Formula  Space group  System  Theory  Remark  (+/0) CTL above the VBM [eV]
CuAsN2  I-42d  Mg atom occupying a Cu lattice site  ML-r2SCAN with HSE06 band edges  further charges may be stable  1.32
Ba2LaSbO6  Fm-3m  Mo atom occupying a Sb lattice site  ML-r2SCAN with HSE06 band edges  further charges may be stable  3.56
CuAsSeS  P-3m1  Mg atom occupying a Cu lattice site  ML-HSE06 hybrid DFT  further charges may be stable  0.71
Ba4As2Se  Pnma  Ba self-interstitial  ML-HSE06 hybrid DFT  further charges may be stable  1.44